crystal, theory, remark, density [g/cm^3]
amorphous 38SrO-31ZrO2-21SiO2-10HfO2 (mol%), ML-r2SCAN+rVV10, a learned potential made the glass, 4.79
a-B0.48Si0.34Sn0.18O0.808N0.635, ML-r2SCAN+rVV10, a learned potential made the glass, 3.09
amorphous S12Ag9Se79, ML-r2SCAN+rVV10, a learned potential made the glass, 4.53
amorphous As35Se47Pb18, ML-r2SCAN+rVV10, a learned potential made the glass, 5.40
amorphous Cu61Ni14P25, ML-r2SCAN, a learned potential made the glass, 7.36
amorphous Sn20Se49Te31, ML-r2SCAN+rVV10, a learned potential made the glass, 5.13
a-Ge36Se53S11, ML-r2SCAN+rVV10, a learned potential made the glass, 4.05
amorphous 88HfO2-8.7Ta2O5-3.3BaO (mol%), ML-r2SCAN+rVV10, a learned potential made the glass, 9.11
amorphous Si36As5Te59, ML-r2SCAN+rVV10, a learned potential made the glass, 4.30
amorphous 73SiO2-20GeO2-7CaO (mol%), ML-r2SCAN+rVV10, a learned potential made the glass, 2.62
amorphous Si74Fe26 oxide, ML-r2SCAN+rVV10, a learned potential made the glass, 2.66
a-Ge24Se6Te70, ML-r2SCAN+rVV10, a learned potential made the glass, 5.33
amorphous Ti67Nb19Zr8P6 oxide, ML-r2SCAN+rVV10, a learned potential made the glass, 4.09
amorphous 52.7Ta2O5-47.3GeO2 (mol%), ML-r2SCAN+rVV10, a learned potential made the glass, 6.44
a-As54Te46, ML-r2SCAN+rVV10, a learned potential made the glass, 5.31
amorphous Ge19Zr81 alloy, ML-r2SCAN+rVV10, a learned potential made the glass, 6.51